# Machine-learning estimates for possibly hypothetical materials (not simulated directly)

With an ML model of the study of adsorption in HSE06 (starting from r²SCAN's structures), we obtain for the (113) face of AuGaLa<sub>2</sub> (space group P4/mmm) a HSE06 ΔE<sub>ads</sub>(H) of -0.63 eV.
With an ML model of the study of adsorption in HSE06+D4 (starting from r²SCAN's structures), we obtain for the (211) surface of Zr10V3In3N7 (space group Pm-3m) a N adsorption energy (HSE06+D4) of -2.57 eV.